# Estimates from a network trained on simulations for possibly hypothetical materials

When Ca<sub>8</sub>Hf<sub>5</sub>Ir<sub>3</sub>Pd (P4/mmm) is calculated with ML-r²SCAN, the product of resistivity and electron mean free path along the least favourable axis is 82 ×10⁻¹⁶ Ω m². We ran ML-r²SCAN on Ca<sub>2</sub>Pt<sub>4</sub>PdGe<sub>3</sub> (P-4m2) and found that its product of resistivity and electron mean free path along the least favourable axis is 25.8 ×10⁻¹⁶ Ω m². We ran ML-r²SCAN on YCu<sub>6</sub>As<sub>4</sub> (I4/mmm) and found that its product of resistivity and electron mean free path along the least favourable axis is 23.9 ×10⁻¹⁶ Ω m². We ran ML-r²SCAN on La<sub>4</sub>Ni<sub>4</sub>Ir<sub>3</sub>Rh (P4/mmm) and found that its product of resistivity and electron mean free path along the least favourable axis is 56 ×10⁻¹⁶ Ω m². We ran ML-r²SCAN+rVV10 on CoTeSe (Cm) and found that its product of resistivity and electron mean free path along the least favourable axis is 48.3 ×10⁻¹⁶ Ω m². When Ba<sub>2</sub>RuAlN (P4/mmm) is calculated with ML-r²SCAN, the product of resistivity and electron mean free path along the least favourable axis is 28.0 ×10⁻¹⁶ Ω m². We ran ML-r²SCAN on Lu3Mg4Al3Cu4Pd3 (P63mc) and found that its product of resistivity and electron mean free path along the least favourable axis is 25.6 ×10⁻¹⁶ Ω m². We ran ML-r²SCAN on Ti<sub>3</sub>VGe<sub>2</sub>C<sub>2</sub> (P3m1) and found that its product of resistivity and electron mean free path along the least favourable axis is 23.6 ×10⁻¹⁶ Ω m².